Surrogate-model predictions

Formula & Symmetry & Case & Method & Migration barrier [eV] \\
\hline
fluorite-type CaF$_{2}$ & Fm-3m & diffusion of the Re$_{Ca}$-V$_{Ca}$ complex, q=+3 & surrogate r2SCAN meta-GGA & 3.15 \\
zincblende GaP & F-43m & B hopping between interstitial positions, q=+3 & ML-HSE06 hybrid DFT & 1.27 \\
θ-Al$_{2}$O$_{3}$ & C2/m & Au hopping between interstitial positions, q=+3 & estimated r2SCAN meta-GGA & 1.17 \\
monoclinic HfO$_{2}$ & P2$_{1}$/c & diffusion of the C$_{O}$-V$_{O}$ complex, q=-2 & ML-r2SCAN meta-GGA & 3.25 \\
zircon-type ZrSiO$_{4}$ & I4$_{1}$/amd & Br hopping between interstitial positions, q=-1 & ML-predicted HSE06 hybrid DFT & 0.14 \\
rutile GeO$_{2}$ & P4$_{2}$/mnm & Mn hopping between interstitial positions, q=+3 & ML-HSE06 hybrid DFT & 0.88 \\
diamond-cubic C & Fd-3m & diffusion of the O$_{C}$-V$_{C}$ complex, q=0 & surrogate HSE06 hybrid DFT & 6.29 \\
SiC & P63mc & Mg migration by the interstitial mechanism, 4H, charge +2 & estimated r2SCAN meta-GGA & 2.46 \\
TaC & Fm-3m & Pd migration by the vacancy mechanism, rock-salt, on Ta's site, paired with a vacancy of Ta & ML-estimated r2SCAN meta-GGA & 4.14 \\
zincblende ZnTe & F-43m & diffusion of the Re$_{Zn}$-V$_{Zn}$ complex, q=-1 & estimated r2SCAN meta-GGA & 1.69 \\
zincblende ZnS & F-43m & Ti hopping between interstitial positions, q=+1 & ML-predicted r2SCAN meta-GGA & 1.28 \\
YF3 & Pnma & I migration by the interstitial mechanism, orthorhombic, charge +1 & estimated r2SCAN meta-GGA & 0.99 \\
diamond-cubic Ge & Fd-3m & Cu hopping between interstitial positions, q=+2 & estimated HSE06 hybrid DFT & 0.25 \\
zincblende AlAs & F-43m & diffusion of the Si$_{Al}$-V$_{Al}$ complex, q=-2 & ML-estimated HSE06 hybrid DFT & 2.3 \\
wurtzite AlN & P6$_{3}$mc & As hopping between interstitial positions, q=0 & ML-predicted r2SCAN meta-GGA & 1.17 \\
wurtzite BeO & P6$_{3}$mc & Ta hopping between interstitial positions, q=+5 & ML-r2SCAN meta-GGA & 3.55 \\